Predictions of a model fitted to DFT for materials that may not exist:

When monoclinic Sr₂TmRuO₆ (P2₁/c, no. 14) is calculated with ML-HSE06 hybrid DFT, the optical dielectric constant is 4.81.